Sb32Pd33Rh7 (Fm-3m) was studied in ML-r2SCAN meta-GGA, where its density equals 9.6 g/cm³. Within ML-r2SCAN meta-GGA, LaNb3O9 (Cmmm) is found to have a density of 5.36 g/cm³. Within ML-r2SCAN meta-GGA, MnAuMg (P4/nmm) is found to have a density of 8.97 g/cm³. Mg3Cd3Rh2S9 (P42/m) was studied in ML-r²SCAN+rVV10, where its density equals 4.11 g/cm³. Within ML-r²SCAN+rVV10, K18(AsO5)(AsO4)5 (P1) is found to have a density of 2.96 g/cm³. ScMgIrCu (F-43m) was studied in ML-r2SCAN meta-GGA, where its density equals 8.56 g/cm³. Within ML-r²SCAN+U, MgMnV4O10 (Pc) is found to have a density of 4.09 g/cm³. Within ML-r2SCAN meta-GGA, Th2Tc3Mo3W4 (Cm) is found to have a density of 13.5 g/cm³.